Estimated by a model fitted to DFT

We ran ML-predicted HSE on a Fe dopant on a Ga site neighboring a Ca dopant on a Ga site in 3C-gallium monophosphide (remark: shallow levels aren't counted) and found that its charge-state transition level (−1/−2) under the CBM is 0.97 eV.
We ran ML-HSE on a substitutional Sc atom neighboring a substitutional Be atom in diamond cubic elemental silicon (space group Fd-3m) (remark: shallow levels aren't counted) and found that its charge-state transition level (−1/−2) under the CBM is 0.22 eV.